A fitted model's guesses for materials that may not exist (not first-principles results).

Formula	Symmetry	Case	Functional	Remark	Result
amorphous Si₂₇.₁Al₆.₂Ti₁O₆₅.₆	-	-	an ML model of a learned potential	-	density 2.24 g/cm³
triclinic Bi₁₄Sb₂Te₇Se₃S₁₄	P1̄, no. 2	-	ML-GW (G0W0 from r²SCAN)	-	predicted band gap 1.06 eV
cubic ZrO₂(110) deposited on sillenite-type Bi₁₂GeO₂₀(100)	-	-	ML-r²SCAN+rVV10	this method failed a lab check	work of separation 1.52 J/m²
triclinic FeMnBiBaO₅	P1̄, no. 2	temp. 300 K	ML-r²SCAN	-	isotopically pure lattice thermal conductivity 2.09 W/(m K)
ML PbI₂ supported on TiN(110)	-	-	ML-r²SCAN+rVV10	-	unrelaxed work of separation 1.61 J/m²
tetragonal copper peroxide	I4/mcm, no. 140	(110) slab	ML-r²SCAN	-	adsorption energy of OOH by r2SCAN 4.41 eV
tetragonal Cd₅Tl₂Te₈	I4̄m2, no. 119	(213) slab	ML-r²SCAN+rVV10	-	ionization energy 5.28 eV
DyNiCuSi2	P4/nmm	-	ML-r²SCAN	-	bulk modulus 140 GPa
monoclinic ZnBi₂F₈	C2/m, no. 12	neutral Vac(Bi) defect, Bi-rich	ML-r²SCAN	-	formation energy 9.05 eV
a-Tm₀.₆Mg₀.₄O₁.₃ on top of 3C-SiC	-	-	ML-r²SCAN with hybrid band edges	a learned potential made the glass; this method failed a lab check; 4f levels left out	electron barrier 2.79 eV
orthorhombic CdMgFr₂P₂	Ibam, no. 72	-	ML-r²SCAN+rVV10	-	mean electron effective mass 0.206 m_e
trigonal ZrSe₂(0001) deposited on orthorhombic YF₃(010)	-	-	ML-r²SCAN+rVV10	this method failed a lab check	work of separation 0.25 J/m²
orthorhombic neodymium tantalate	Pna2₁, no. 33	(011) slab	ML-r²SCAN	-	surface energy 1.25 J/m2
KRb5Ca2ZnBi4	Fdd2	-	ML-r²SCAN+rVV10	-	mean lattice thermal conductivity with one isotope of each element at 300 K by the Boltzmann equation in r2SCAN 0.37 W/(m K)
Sr14MgRu6O30	C2	-	ML-r²SCAN, without spin-orbit coupling, over all directions	-	mean electron effective mass 16.5 m_e
triclinic C₁₆H₁₃N₃As₂	P1̄, no. 2	-	ML-r²SCAN+rVV10	-	formation energy 0.08 eV/atom